1. LiBaSb in P4/nmm, no. 129, Ba$_{Sb}$, in the growth that favours it most: ML-r2SCAN with HSE06 band edges (remark: further charges may be stable) formation energy for E$_{F}$ in the middle of the band gap 2.13 eV
2. magnesium metastannate (MgSnO$_{3}$) in R$\bar{3}$, no. 148, Mg$_{i}$, in the growth that favours it most: ML-r2SCAN with HSE06 band edges (remark: further charges may be stable) formation energy for E$_{F}$ in the middle of the band gap -0.27 eV
3. Sn$_{3}$GeSe$_{4}$ in Pm, no. 6, Br$_{Se}$, in the growth that favours it most: ML-r2SCAN+rVV10 with HSE06 band edges (remark: further charges may be stable) formation energy for E$_{F}$ in the middle of the band gap 0.60 eV
4. CaGeN2 in Pbca, C on N's site, in the growth that favours it most: ML-r2SCAN with HSE06 band edges (remark: further charges may be stable) formation energy for E$_{F}$ in the middle of the band gap 2.51 eV
5. GaAl2N3 in Cc, O on N's site, in the growth that favours it most: ML-r2SCAN with HSE06 band edges (remark: further charges may be stable) formation energy for E$_{F}$ in the middle of the band gap 0.30 eV
6. olivine-type Ca$_{2}$SiSe$_{4}$, Al$_{Si}$, in the growth that favours it most: ML-r2SCAN+rVV10 with HSE06 band edges (remark: further charges may be stable) formation energy for E$_{F}$ in the middle of the band gap -0.07 eV
7. K$_{3}$Ag$_{3}$Sb$_{2}$ in R$\bar{3}$m, no. 166, V$_{Ag}$, in the growth that favours it most: ML-r2SCAN+rVV10 with HSE06 band edges (remark: further charges may be stable) formation energy for E$_{F}$ in the middle of the band gap 0.84 eV
8. CsK$_{2}$Au$_{3}$Sb$_{2}$ in R$\bar{3}$m, no. 166, H$_{i}$: an ML model of the study of a defect (r2SCAN+rVV10, against HSE06's band edges) (remark: further charges may be stable) mid-gap defect formation energy in the most favourable chemical-potential limit 1.47 eV
9. Ba$_{3}$Al$_{3}$As$_{5}$ in R$\bar{3}$c, no. 167, Rh$_{As}$, in the growth that favours it most: ML-r2SCAN+rVV10 with HSE06 band edges (remark: further charges may be stable) formation energy for E$_{F}$ in the middle of the band gap 1.79 eV
10. Cs2LiMgAsSe in C2/m, Mg on Li's site, in the growth that favours it most: ML-r2SCAN+rVV10 with HSE06 band edges (remark: further charges may be stable) formation energy for E$_{F}$ in the middle of the band gap 0.04 eV
11. CdS in F-43m, Sc on Cd's site, in the growth that favours it most: ML-r2SCAN with HSE06 band edges (remark: further charges may be stable) formation energy for E$_{F}$ in the middle of the band gap 0.00 eV
12. ZnIn$_{3}$Cu$_{5}$GeS$_{10}$ in C2, no. 5, V$_{S}$, in the growth that favours it most: ML-r2SCAN with HSE06 band edges (remark: further charges may be stable) formation energy for E$_{F}$ in the middle of the band gap 1.22 eV
13. lanthanum aluminum oxide (LaAlO$_{3}$) in R$\bar{3}$c, no. 167, S$_{O}$: an ML model of the study of a defect (r2SCAN, against HSE06's band edges) (remark: further charges may be stable) mid-gap defect formation energy in the most favourable chemical-potential limit 3.28 eV
14. Zn$_{2}$Cd$_{6}$Ge$_{5}$AsP$_{15}$ in R$\bar{3}$, no. 148, Si$_{P}$: an ML model of the study of a defect (r2SCAN, against HSE06's band edges) (remark: further charges may be stable) mid-gap defect formation energy in the most favourable chemical-potential limit 1.02 eV
15. CuMg2GaSe4 in I-42m, Mn on Mg's site, in the growth that favours it most: ML-r2SCAN with HSE06 band edges (remark: further charges may be stable) formation energy for E$_{F}$ in the middle of the band gap -0.18 eV
16. K$_{5}$Ho$_{4}$Si$_{4}$O$_{16}$F in I$\bar{4}$, no. 82, F$_{O}$, in the growth that favours it most: ML-r2SCAN with HSE06 band edges (remark: further charges may be stable) formation energy for E$_{F}$ in the middle of the band gap 0.13 eV